ML-r2SCAN gives monoclinic Sc2KS4 (No. 12) a formation energy of -1.89 eV atom⁻¹.

ML-r2SCAN+rVV10 predicts that C7H14Cl2O3 (R-3m) has a formation energy of -0.38 eV atom⁻¹.

ML-r2SCAN gives Nb4O3N (Pm-3m) a formation energy of -1.66 eV atom⁻¹.

ML-r2SCANh predicts that orthorhombic Li8P2Se (No. 71) has a formation energy of -0.96 eV atom⁻¹.

ML-r2SCAN gives orthorhombic Sn2In3 (No. 43) a formation energy of 0.10 eV atom⁻¹.

ML-r2SCAN predicts that hexagonal InV4C3 (No. 194) has a formation energy of -0.52 eV atom⁻¹.

ML-r2SCAN+U predicts that orthorhombic PdLa2O5 (No. 66) has a formation energy of -2.56 eV atom⁻¹.

ML-r2SCAN predicts that monoclinic Au2Ni3Cu5Zn30 (No. 8) has a formation energy of -0.10 eV atom⁻¹.